A machine-learned model estimated all of the following values to approximate the stated functional; they are not calculations or measurements. Some random noise has been added.

Note on Cu on Ge's site next to Se on Ge's site in diamond-cubic Ge (Fd-3m): E_b (neutral pair from neutral constituents, energy cost of separating the pair) with estimated DFT-HSE06 is about 2.00 eV.
Estimated pairing energy (> 0 is attractive) for neutral defects for the C_Hf–V_O complex in hafnium silicate (HfSiO4) (I4_1/amd) (estimated DFT-HSE06): 1.18 eV.
For a ruthenium atom occupying a cerium lattice site next to a calcium atom occupying a cerium lattice site in ceria (ceric oxide) (#225), the estimated DFT-HSE06 Eb (energy released on pairing) for neutral pair from neutral constituents is 0.6 eV.
For one Na atom in an interstitial position at the Nb3Ge/Ge(111) interface (remark: an idealized interface), the estimated DFT-r2SCAN segregation energy (minimum dopant energy over interface sites minus its energy within the semiconductor) is -0.7 eV.
For the pairing energy (isolated defects minus complex) for neutral defects for a defect pair of platinum at the magnesium position and the oxygen vacancy (Pt_{Mg}–V_{O}) in B1 magnesium monoxide, the estimated DFT-HSE06 value is 4.0 eV.
